crystal & method & remark & n-type barrier height [eV] \\
\hline
rhombohedral TlBiS$_2$(10$\bar{1}$4) contacted by tetragonal NbP(101) & ML-r2SCAN+rVV10 with HSE06 band edges & this method failed a lab check & -0.3 \\
tetragonal BaTe$_2$(100) contacted by hexagonal NiAs(10$\bar{1}$0) & ML-r2SCAN+rVV10 with HSE06 band edges & this method failed a lab check & 1.0 \\
cubic MgTe$_2$(100) contacted by bcc Ra(110) & ML-r2SCAN+rVV10 with HSE06 band edges & this method failed a lab check & 0.5 \\
trigonal BaSb$_2$O$_6$(11$\bar{2}$0) contacted by tetragonal TiAl$_3$(101) & ML-r2SCAN+rVV10 with HSE06 band edges & this method failed a lab check & 0.4 \\
monoclinic Ta$_2$O$_5$(100) contacted by L12 NbIr$_3$(110) & ML-r2SCAN+rVV10 with HSE06 band edges & this method failed a lab check & 1.0 \\
γ-Bi$_2$MoO$_6$(100) contacted by bcc Mo(110) & ML-r2SCAN+rVV10 with HSE06 band edges & this method failed a lab check & 0.3 \\
Fm-3m Ag(100) on Pnma GeSe(001) & ML-r2SCAN+rVV10 with HSE06 band edges & this method failed a lab check & 0.8 \\
rhombohedral KPrTe$_2$(10$\bar{1}$4) contacted by cubic HfW$_2$(100) & ML-r2SCAN+rVV10 with HSE06 band edges & this method failed a lab check; 4f levels left out & 0.3 \\
tetragonal PbTiO$_3$(100) contacted by orthorhombic Nb$_2$B$_3$(010) & ML-r2SCAN+rVV10 with HSE06 band edges & this method failed a lab check & 0.4 \\
P63/mmc Tb(0001) on P63mc AlN(0001)A & ML-r2SCAN+rVV10 with HSE06 band edges & this method failed a lab check; 4f levels left out & 2.8 \\
Pm-3m TmAu(111) on Fd-3m Si(111) & ML-r2SCAN+rVV10 with HSE06 band edges & this method failed a lab check; 4f levels left out & 0.5 \\
orthorhombic SrSi$_6$N$_8$(100) contacted by δ-NbN(100) & ML-r2SCAN+rVV10 with HSE06 band edges & this method failed a lab check & 2.0 \\
β-SiB$_3$(110) contacted by β-W(110) & ML-r2SCAN+rVV10 with HSE06 band edges & this method failed a lab check & 0.8 \\
monoclinic ZrS$_3$(001) contacted by fcc Au(100) & ML-r2SCAN+rVV10 with HSE06 band edges & this method failed a lab check & 0.2 \\
hexagonal MgTe(11$\bar{2}$0) contacted by orthorhombic PtSi(011) & ML-r2SCAN+rVV10 with HSE06 band edges & this method failed a lab check & 1.6 \\
Pm-3m Sc3InN(100) on P63/mmc Al5C3N(0001) & ML-r2SCAN+rVV10 with HSE06 band edges & this method failed a lab check & 0.4 \\